Task: estimate the ML-DD-RSH-CAM result for W on the Sb site (W_Sb) in Ag3SbSe2S2 [C2] (remark: further charges may be stable).
Answer: (+/0) CTL above the VBM 1.13 eV

Q: What does ML-r²SCAN+rVV10 give for BaHoAgSe3 [Cmcm]?
A: The electron effective mass is 0.63 mₑ.

Task: estimate the ML-r2SCAN result for Zr30TaSb22Mo2 [P-43m].
Answer: estimated E_gap 0.00 eV

Task: estimate the ML-r²SCAN+rVV10 with HSE06 band edges result for Cu3Au(111) on top of NaF(001).
Answer: Ec − EF at the interface 4.28 eV